These calculated values have been blurred a little, so none is exact

Formula, System, Method, Remark, Result
monoclinic HfO2, Li atom at an interstitial site beside C replacing an O atom, approximate HSE06, at or just beyond a band edge in HSE06, transition level above valence band (-1/-3) 6.14 eV
α-Al2O3, C on Al's site next to La on Al's site, approximate HSE06, C_Al–La_Al(+3) may not be converged; the host may rearrange around C_Al–La_Al(+3), location of ε(+3/+2) above the valence band edge 0.14 eV